| compound | space group | system | theory | remark | formation energy for E$_F$ in the middle of the band gap [eV] |
|---|---|---|---|---|---|
| SrSb$_2$ | P2$_1$/c | Ti on the Sb site (Ti$_\text{Sb}$), at the defect's most favorable μ limit | ML-r2SCAN+rVV10 with HSE06 band edges | further charges may be stable | 2.4 |
| AgCu$_3$InP$_9$ | P222 | As on the P site (As$_\text{P}$), at the defect's most favorable μ limit | ML-r2SCAN with HSE06 band edges | further charges may be stable | 0.0 |
| ZnCdMg$_2$S$_4$ | I-42m | antisite Cd on the Zn sublattice (Cd$_\text{Zn}$), at the defect's most favorable μ limit | ML-r2SCAN with HSE06 band edges | further charges may be stable | 0.0 |
| InMgAsS | R3m | antisite As on the S sublattice (As$_\text{S}$), at the defect's most favorable μ limit | ML-r2SCAN+rVV10 with HSE06 band edges | further charges may be stable | 0.2 |